{"compound": "Cu(111) on top of O-ended delafossite-type PdCoO2(0001)", "method": "ML-r2SCAN+rVV10", "remark": "this method failed a lab check", "work of separation [J m⁻²]": 2.89}
{"compound": "Mg(0001) on top of Ga2O3(010) (β-gallia type)", "method": "ML-r2SCAN+rVV10", "remark": "this method failed a lab check", "work of separation [J m⁻²]": 2.35}
{"compound": "CuZn(110) on top of wolframite-type InTaO4(010)", "method": "ML-r2SCAN+rVV10", "remark": "this method failed a lab check", "work of separation [J m⁻²]": 1.18}
{"compound": "Bi(0001) on top of Ti-ended 312 MAX-type Ti3AlC2(0001)", "method": "ML-r2SCAN+rVV10", "remark": "this method failed a lab check", "work of separation [J m⁻²]": 1.89}
{"compound": "Be(0001) on top of delafossite-type PdCoO2(01−11)", "method": "ML-r2SCAN+rVV10", "remark": "this method failed a lab check", "work of separation [J m⁻²]": 3.03}
{"compound": "Al3Sc(111) on top of TiO2(101) (anatase type)", "method": "ML-r2SCAN+rVV10", "remark": "this method failed a lab check", "work of separation [J m⁻²]": 1.18}
{"compound": "CuZn(110) on top of CuAl2-type W2B(101)", "method": "ML-r2SCAN+rVV10", "remark": "this method failed a lab check", "work of separation [J m⁻²]": 3.83}
{"compound": "Be(0001) on top of scheelite-type CaWO4(001)", "method": "ML-r2SCAN+rVV10", "remark": "this method failed a lab check", "work of separation [J m⁻²]": 0.51}